formula; theory; remark; rigid work of separation [J m-2]
a-SiO2/Ru3Mn interface; ML-DFT-r2SCAN; a learned potential made the glass; 0.94
a-HfO2/Ir3V interface; ML-DFT-r2SCAN; a learned potential made the glass; 2.40